Estimated by a model fitted to DFT

[surrogate DFT-HSE06] hexagonal La2O3, Lu–C defect pair (Lu_La–C_O) (remark: shallow levels aren't counted): transition level below conduction band (+2/0) = 2.21 eV
[surrogate DFT-HSE06] alpha-quartz SiO2 (space group P3221), Li on Si's site next to interstitial Cu (remark: shallow levels aren't counted): transition level below conduction band (+2/+1) = 7.51 eV
[estimated DFT-HSE06] AlN, Ta–Si defect pair (Ta_Al–Si_Al) (remark: shallow levels aren't counted): transition level below conduction band (-1/-2) = 0.03 eV
[ML-estimated DFT-HSE06] bixbyite In2O3 (space group Ia-3), Cr–Y defect pair (Cr_i–Y_In) (remark: shallow levels aren't counted): transition level below conduction band (+2/+1) = 0.46 eV
[ML-DFT-HSE06] baddeleyite-type HfO2, Mg–Be defect pair (Mg_Hf–Be_Hf) (remark: shallow levels aren't counted): transition level below conduction band (-1/-2) = 4.1 eV
[surrogate DFT-HSE06] wurtzite BeO (space group P63mc), Fe–Zn defect pair (Fe_i–Zn_Be) (remark: shallow levels aren't counted): transition level below conduction band (-1/-2) = 1.39 eV
[surrogate DFT-HSE06] rutile GeO2 (space group P42/mnm), Ag on Ge's site next to interstitial Na (remark: shallow levels aren't counted): transition level below conduction band (+2/+1) = 3.74 eV
[estimated DFT-HSE06] GaAs, Mn–vacancy defect pair (Mn_i–V_As) (remark: shallow levels aren't counted): transition level below conduction band (+2/+1) = 1.03 eV
[ML-DFT-HSE06] alpha-Al2O3, Ti–Sn defect pair (Ti_Al–Sn_Al) (remark: shallow levels aren't counted): transition level below conduction band (+1/0) = 2.63 eV
[ML-predicted DFT-HSE06] rhombohedral LaAlO3, Mn–Br defect pair (Mn_i–Br_O) (remark: shallow levels aren't counted): transition level below conduction band (+5/+4) = 4.47 eV
[ML-predicted DFT-HSE06] m-ZrO2, Ti–Se defect pair (Ti_Zr–Se_O) (remark: shallow levels aren't counted): transition level below conduction band (+6/+4) = 4.81 eV
[estimated DFT-HSE06] rutile SnO2 (space group P42/mnm), Mg on Sn's site next to a vacancy of Sn (remark: shallow levels aren't counted): transition level below conduction band (-1/-2) = 1.05 eV
[surrogate DFT-HSE06] 4H-SiC (space group P63mc), S on C's site next to S on C's site (remark: shallow levels aren't counted): transition level below conduction band (+1/0) = 0.32 eV
[ML-DFT-HSE06] sinoite (Si2N2O), C–P defect pair (C_i–P_Si) (remark: shallow levels aren't counted): transition level below conduction band (-1/-3) = 0.57 eV